These calculated values have been blurred a little, so none is exact

approximate HSE06 predicts that O at an interstitial site immediately neighbouring Sn on the In sublattice in bixbyite In2O3 has a binding energy with pair and constituents neutral of 0.6 eV. approximate HSE06 gives interstitial O next to interstitial O in InGaZnO4 (P2/m) (an ordered alloy) a binding energy (Fermi level at the conduction band's bottom) of -0.29 eV. approximate HSE06 predicts that a complex of the As-on-Si substitution and an empty Si lattice site at nearest-neighbour separation in SiGe, ordered as zinc blende (the real alloy is random) (remark: As_Si–v_Si(0) can rearrange into a lower defect) has a fixed-charge binding energy (q = 0) of 0.56 eV. approximate HSE06 predicts that the La_Hf substitutional defect as a nearest neighbour of substitutional Sc on the Hf site in polar orthorhombic HfO2 (remark: the host may rearrange around La_Hf–Sc_Hf(+2); the host may rearrange around La_Hf(+1); the host may rearrange around Sc_Hf(+1)) has a pair binding energy at total charge +2 of 0.81 eV. approximate HSE06 gives the Zr_Si-V_O complex in alpha-quartz SiO2 (P3221) an energy gain upon Zr_Si(0) + v_O(0) → Zr_Si–v_O(0) of 0.06 eV. approximate HSE06 predicts that the F_C-V_Si pair in 4H-SiC (remark: v_Si can rearrange into a lower defect) has a complex binding energy for total charge +1 of 4.7 eV. approximate HSE06 predicts that the Hf_Ga-Ti_Ga pair in β-Ga2O3 has a neutral complex dissociation energy of 0.01 eV. approximate HSE06 gives the 1NN complex of a single W atom replacing Hf with a vacant Hf site in Hf0.5Zr0.5O2 in hafnia's polar orthorhombic form, with Hf and Zr in alternate (001) planes (remark: W_Hf–v_Hf(-5) may not be converged; W_Hf–v_Hf can rearrange into a lower defect; v_Hf can rearrange into a lower defect; a level of W_Hf–v_Hf may be missing) an energy released by the reaction W_Hf(-1) + v_Hf(-4) → W_Hf–v_Hf(-5) of 0.09 eV.